At the ML-r²SCAN+rVV10 with HSE06 band edges level, Al on Sn's site in Sn4TeS3 (P-1) (in the growth that favours it most) (remark: further charges may be stable) shows a formation energy with the Fermi level at midgap of 1.45 eV.

According to ML-r²SCAN+rVV10 with HSE06 band edges, an antimony vacancy (V_Sb) in BaSb2Sr2 (No. 164) (in the growth that favours it most) (remark: further charges may be stable) has a formation energy with the Fermi level at midgap of 0.92 eV.

According to an ML model of the study of a defect (r²SCAN+rVV10, against HSE06's band edges), lead substituting for lutetium (Pb_Lu) in LaLuSe6Si2 (No. 146) (remark: further charges may be stable) has an E_form (mid-gap Fermi level, growth conditions favoring the defect) of 0.15 eV.

According to ML-r²SCAN with HSE06 band edges, neodymium substituting for barium (Nd_Ba) in Ba4O19Sb6 (No. 197) (in the growth that favours it most) (remark: further charges may be stable) has a formation energy with the Fermi level at midgap of 0.23 eV.